{"formula": "ScZr2Rh", "sg": "Immm", "xc": "ML-r²SCAN", "B0 [GPa]": 109}
{"formula": "amorphous ZrO2 with a ZrAu overlayer", "xc": "ML-r²SCAN", "remark": "a learned potential made the glass", "unrelaxed work of separation [J m⁻²]": 3.33}
{"formula": "Ag3InHfO5", "sg": "Cm", "xc": "ML-r²SCAN", "effective mass of electrons [m_e]": 0.48}
{"formula": "BaMg5Ga2", "sg": "Immm", "case": "(011) surface", "xc": "ML-r2SCAN+rVV10", "surface energy γ [J m⁻²]": 0.86}
{"formula": "β-SiB3(110)/hexagonal MoS2(0001)", "xc": "ML-r2SCAN+rVV10 with HSE06 band edges", "valence-band offset (SiB3 minus MoS2) [eV]": -0.07}
{"formula": "Hg8Cd7PdO16", "sg": "C2/m", "xc": "ML-HSE", "estimated E_gap [eV]": 1.47}
{"formula": "ordered Cs1.5Na0.5Se", "sg": "Pnnm", "xc": "ML-r2SCAN+rVV10", "enthalpy of formation [eV atom⁻¹]": -1.28}
{"formula": "RbBiTi2O6", "sg": "R3m", "xc": "ML-r²SCAN", "enthalpy of formation [eV atom⁻¹]": -2.63}